Compound & Theory & Remark & Φ$_{Bn}$ [eV] \\
\hline
ML arsenene contacted by Sn(100) & ML-r²SCAN+rVV10 with HSE06 band edges & this method failed a lab check & 0.70 \\
ML α-In$_{2}$Se$_{3}$ (octahedral In down) contacted by AuAl$_{2}$(111) & ML-r²SCAN+rVV10 with HSE06 band edges & this method failed a lab check & -0.44 \\
ML HfS$_{2}$ contacted by Ir(110) & ML-r²SCAN+rVV10 with HSE06 band edges & this method failed a lab check & 0.60 \\
ML Bi$_{2}$Se$_{3}$ contacted by Ru(11$\bar{2}$0) & ML-r²SCAN+rVV10 with HSE06 band edges & this method failed a lab check & -0.45 \\
ML ZrSe$_{2}$ contacted by Fe(110) & ML-r²SCAN+rVV10 with HSE06 band edges & this method failed a lab check & 0.31 \\
monolayer PdSe2 on NiTe2 & ML-r²SCAN+rVV10 with HSE06 band edges & this method failed a lab check & 0.92 \\
ML h-BN contacted by ZrC(100) & ML-r²SCAN+rVV10 with HSE06 band edges & this method failed a lab check & 2.40 \\
ML MoS$_{2}$ contacted by As(01$\bar{1}$2) & ML-r²SCAN+rVV10 with HSE06 band edges & this method failed a lab check & 0.40 \\
monolayer BiOBr on Rh(100) & ML-r²SCAN+rVV10 with HSE06 band edges & this method failed a lab check & -0.38 \\
monolayer arsenene on Co(10-10) & ML-r²SCAN+rVV10 with HSE06 band edges & this method failed a lab check & 0.82 \\
ML GaTe contacted by Ni(111) & ML-r²SCAN+rVV10 with HSE06 band edges & this method failed a lab check & 0.70 \\
ML MoSi$_{2}$N$_{4}$ contacted by PdTe$_{2}$ & ML-r²SCAN+rVV10 with HSE06 band edges & this method failed a lab check & 1.09 \\
monolayer MoS2 on Ta(110) & ML-r²SCAN+rVV10 with HSE06 band edges & this method failed a lab check & 0.88 \\
ML ZrSe$_{3}$ contacted by Ru(10$\bar{1}$0) & ML-r²SCAN+rVV10 with HSE06 band edges & this method failed a lab check & 0.16 \\
ML MoSi$_{2}$N$_{4}$ contacted by NbSe$_{2}$ & ML-r²SCAN+rVV10 with HSE06 band edges & this method failed a lab check & 1.90 \\
monolayer MoTe2 on Au(100) & ML-r²SCAN+rVV10 with HSE06 band edges & this method failed a lab check & 0.65 \\
ML BiOBr contacted by CoSi$_{2}$(110) & ML-r²SCAN+rVV10 with HSE06 band edges & this method failed a lab check & -0.16 \\
monolayer PbI2 on RhTe2 & ML-r²SCAN+rVV10 with HSE06 band edges & this method failed a lab check & 0.78 \\
monolayer SnS on Ir(110) & ML-r²SCAN+rVV10 with HSE06 band edges & this method failed a lab check & 0.72 \\
ML PtS$_{2}$ contacted by Ti(10$\bar{1}$1) & ML-r²SCAN+rVV10 with HSE06 band edges & this method failed a lab check & 2.00 \\
ML WSe$_{2}$ contacted by Mo(111) & ML-r²SCAN+rVV10 with HSE06 band edges & this method failed a lab check & 0.68 \\
ML PtTe$_{2}$ contacted by NbC(100) & ML-r²SCAN+rVV10 with HSE06 band edges & this method failed a lab check & 0.50 \\
ML SnO contacted by PtTe$_{2}$ & ML-r²SCAN+rVV10 with HSE06 band edges & this method failed a lab check & 2.05 \\
ML BiOI contacted by TiC(100) & ML-r²SCAN+rVV10 with HSE06 band edges & this method failed a lab check & -0.18 \\
monolayer PdS2 on TaC(100) & ML-r²SCAN+rVV10 with HSE06 band edges & this method failed a lab check & 0.62 \\
monolayer MoSSe (Se side down) on Ru(0001) & ML-r²SCAN+rVV10 with HSE06 band edges & this method failed a lab check & 0.93 \\
ML MoSi$_{2}$N$_{4}$ contacted by graphite & ML-r²SCAN+rVV10 with HSE06 band edges & this method failed a lab check & 0.98 \\
ML SnS contacted by TiS$_{2}$ & ML-r²SCAN+rVV10 with HSE06 band edges & this method failed a lab check & 1.89 \\
ML Bi$_{2}$Te$_{3}$ contacted by VSe$_{2}$ & ML-r²SCAN+rVV10 with HSE06 band edges & this method failed a lab check & 0.03 \\
ML ZrNCl contacted by IrTe$_{2}$ & ML-r²SCAN+rVV10 with HSE06 band edges & this method failed a lab check & 0.45 \\
ML BiOCl contacted by VN(100) & ML-r²SCAN+rVV10 with HSE06 band edges & this method failed a lab check & -0.39 \\
monolayer PtSe2 on IrTe2 & ML-r²SCAN+rVV10 with HSE06 band edges & this method failed a lab check & 0.81 \\